Machine-learning estimates, not calculations

TlBr (110) covered by Au (111) by ML-predicted r2SCAN+rVV10 (remark: this method failed a lab check: work of separation) => ideal work of separation (W_sep) 0.67 J m⁻²
TiC (100) covered by Zr9S2 (001) by ML-predicted r2SCAN+rVV10 => ideal work of separation (W_sep) 3.18 J m⁻²
AgAlSe2 (110) covered by NbAu2 (10-11) by ML-predicted r2SCAN+rVV10 (remark: this method failed a lab check: work of separation) => ideal work of separation (W_sep) 1.52 J m⁻²
I-42d ZnSiAs2(110) on I-42d MgSiAs2(110) by ML-predicted r2SCAN+rVV10 => ideal work of separation (W_sep) 0.97 J m⁻²